Approximate values from a learned model.

Compound, Symmetry, Theory, Predicted electronic band gap [eV]
Ni3Pt4, Immm, ML-r²SCAN, 0.00
O12Ru2Y5, C2/m, ML-r2SCAN+rVV10, 0.88
MnSn2Ti2, P4/mbm, ML-r²SCAN, 0.00
Ir4Lu2NbSi3, P-4m2, ML-r²SCAN, 0.00